Machine-learning estimates, not calculations

{"formula": "P63/mmc Sc2O2S(0001) on P-31m PbSb2O6(11-20)", "xc": "surrogate r²SCAN+rVV10", "ideal work of separation [J m⁻²]": 1.44}